Estimates, from a fitted model

Columns: ML-estimated electrical resistivity [μΩ cm]; ML-estimated thermal conductivity [W/mK]; ML-estimated bulk modulus K [GPa]
Mn$_3$Si$_{0.5}$P$_{0.5}$ 231 4.4 119
Co$_3$Se$_2$ 175 2.8 93
lanthanum digermanide (LaGe$_2$) 60 14 71
CuGdP 87 8 94
cubic Nb$_{7.96}$Fe$_{0.04}$B$_7$ (P4$_3$32, No. 212) 23.8 63 272
Ba$_2$Mg$_{16}$Sr 39.0 20 29.9
B$_4$HfSm 19.6 51 201
AgC$_2$Ti$_3$ 45.4 23 166